Learned estimates of DFT results for known or invented materials (not calculations).

With ML-r2SCAN+rVV10, we obtain for Cu3Cr2S3BrCl2 in P-1, #2 a CBM effective mass of 2.5 m0.

With ML-r2SCAN+rVV10, we obtain for CrRbP2Se4S3 in C2, #5 a CBM effective mass of 4 m0.

With ML-r2SCAN+U, we obtain for Sr2Fe2SnBiP2O14 in P-1 a CBM effective mass of 12 m0.

With ML-r2SCAN+rVV10, we obtain for KTlPu2Br8 in P2/m a CBM effective mass of 26 m0.

Calculations on lanthanum fluorocarbonate (La(CO3)F) in P-62m, #189 with ML-DFT (r2SCAN) yield a CBM effective mass of 18 m0.

With ML-r2SCAN+rVV10, we obtain for Pb2ZnNa2Se6 in C2/m, #12 a CBM effective mass of 0.4 m0.

With ML-r2SCAN+rVV10, we obtain for PbN2Cl2 in C2, #5 a CBM effective mass of 1.0 m0.

With ML-DFT (r2SCAN), we obtain for TiNa8O6 in R-3, #148 a CBM effective mass of 0.6 m0.

Calculations on Li2Rb2GeS4 in C2/c, #15 with ML-r2SCAN+rVV10 yield a CBM effective mass of 0.7 m0.

With ML-r2SCAN+rVV10, we obtain for H30C30SeN6O5 in Cm, #8 a CBM effective mass of 9 m0.

Calculations on W2SnO8 in C2/c, #15 with ML-r2SCAN+U+rVV10 yield a CBM effective mass of 1.7 m0.

Calculations on Tl2CoTe2O10 in P-1, #2 with ML-r2SCAN+U yield a CBM effective mass of 0.3 m0.

Calculations on MnZnSiO4 in P-1, #2 with ML-r2SCAN+U yield a CBM effective mass of 0.4 m0.

Calculations on CsVO(TeO4)2 in P21/c with ML-DFT (r2SCAN) yield a CBM effective mass of 2.4 m0.

Calculations on AlLuTe3 in Cmc21, #36 (carriers: electrons) with ML-HSE06 with spin-orbit coupling where it matters, over all directions yield a CBM effective mass of 0.5 m0.

With ML-r2SCAN+U, we obtain for Mg2ZnNiO4 in P2/m a CBM effective mass of 0.4 m0.

With ML-DFT (r2SCAN), we obtain for Bi2Na2S7 in C2/c, #15 a CBM effective mass of 0.6 m0.

Calculations on CrMn2SrBr8 in Cmmm, #65 with ML-r2SCAN+U yield a CBM effective mass of 3 m0.

With ML-r2SCAN+rVV10, we obtain for Fr4Ca5HgSb2P3 in P-1 a CBM effective mass of 0.7 m0.

With ML-r2SCAN, without spin-orbit coupling, over all directions, we obtain for ZrSi5N8 in P2/m a CBM effective mass of 1.7 m0.

Calculations on SrCaMnTiO6 in P4mm with ML-r2SCAN+U yield a CBM effective mass of 0.4 m0.

Calculations on BeCd3O4 in Pmn21, #31 with ML-DFT (r2SCAN) yield a CBM effective mass of 0.21 m0.

Calculations on SnHfLi3N3 in P3m1, #156 with ML-r2SCAN+rVV10 yield a CBM effective mass of 0.6 m0.

With ML-DFT (r2SCAN), we obtain for Hf2BiYO7 in Cc, #9 a CBM effective mass of 1.1 m0.